ML estimates for possibly hypothetical materials.

1. tetragonal CaO9Ti4 (P4/n): ML-r2SCAN (remark: without LO-TO splitting) highest zone-center phonon frequency 963 cm⁻¹
2. Si0.43H0.37Mo0.2 glass (ρ = 1.895 g/cm³): ML-r2SCAN+rVV10 (remark: a learned potential made the glass) formation energy 0.1 eV/atom